Predictions of a model fitted to DFT for real and hypothetical materials (not calculations)

[ML-r²SCAN+rVV10] Zn2InNbN4 in I-42m, N and In on each other's sites, charge: 0: site-exchange energy for two neighboring atoms = 8.16 eV
[ML-r²SCAN+rVV10] CdHgGe2Bi4 in P-1, Hg and Ge on each other's sites, charge: 0: site-exchange energy for two neighboring atoms = -0.02 eV
[ML-r2SCAN] NdHfGe in I4/mmm, Nd and Hf on each other's sites, charge: 0: site-exchange energy for two neighboring atoms = 1.49 eV
[ML-r2SCAN] trigonal Sc₃TlB₅ in P-3m1, trigonal, Sc/Tl site exchange, charge: 0: site-exchange energy for two neighboring atoms = 3.14 eV
[ML-r2SCAN] trigonal Pd₃Pt₄Rh in P-3, trigonal, Pt/Rh site exchange, charge: 0: site-exchange energy for two neighboring atoms = -0.12 eV
[ML-r²SCAN+rVV10] orthorhombic K₇TaAs₄ in Pmn2₁, orthorhombic, As/Ta site exchange, charge: 0: site-exchange energy for two neighboring atoms = 2.95 eV
[ML-r2SCAN] Ca2CuAgIr2 in P-62m, Ag and Ca on each other's sites, charge: 0: site-exchange energy for two neighboring atoms = 1.39 eV
[ML-r²SCAN+rVV10] tetragonal Al₂SbP in P-4m2, tetragonal, P/Sb site exchange, charge: 0: site-exchange energy for two neighboring atoms = -0.25 eV